Estimates from a network trained on simulations for materials that may not exist (not calculations):

formula & symmetry & case & method & result \\
\hline
GaCo6 & R-3 & (0001) surface & ML-r2SCAN meta-GGA & work function 4.78 eV \\
KFeGe & P63/mmc & (0001) surface & an ML model of the study of adsorption in HSE06+D4 (starting from r2SCAN+rVV10's structures) & adsorption energy of H by HSE06+D4 -0.03 eV \\